All results below come from a machine-learned surrogate that estimates what the named method would give; none is a calculation or measurement. Some random noise has been added.

If ML-predicted r2SCAN is used for P at a site normally held by Ge at the plane of contact between amorphous La0.6Al0.4O1.5 and Ge(001) (remark: an idealized interface; a learned potential made the glass), the resulting dopant segregation energy (best interface site relative to the semiconductor interior, negative if the interface is preferred) is -1.59 eV.
Density functional theory with ML-predicted r2SCAN puts the interface segregation energy (referenced to the dopant inside the semiconductor, negative if the best interface site attracts it) for Mg on the Si sublattice at the interface between V3Si and SiGe(001) (remark: an idealized interface) at -1.9 eV.
For reference, the ML-predicted r2SCAN segregation energy (dopant energy at the best interface site minus that inside the semiconductor) for the Hf/Si(110) interface with Pt at an interstitial site (remark: an idealized interface) is -3.1 eV.
The solute segregation energy (energy with the dopant at its preferred interface site less that with it in the semiconductor) obtained with ML-predicted r2SCAN for an extra Ta atom between lattice sites in the interfacial region of Yb3Ge5/Ge(001) (remark: an idealized interface) is -2.28 eV.
We consider Sc at an interstitial site at the plane of contact between Rh2Si and Si(110) (remark: an idealized interface), for which the ML-predicted r2SCAN interface segregation energy (referenced to the dopant inside the semiconductor, negative if the best interface site attracts it) is -3.2 eV.
